ML estimates (not calculations)

- monolayer ZrS₃ contacted by ZrSiS: ML-r2SCAN+rVV10 with HSE06 band edges (remark: this method failed a lab check) electron barrier 0.24 eV
- calcium indium fluoride (Ca₂InF₇) [P2₁/c]: ML-r²SCAN (remark: without LO-TO splitting) top optical phonon 502 cm-1
- LuN₃O₂P₂(012) slab [Pnma], from the bulk band edges: ML-r²SCAN ionization energy 6.34 eV
- H₂₃C₂₁Br₄N₇Cl₂O₄ [P2₁/c]: ML-HSEsol estimated band gap 3.31 eV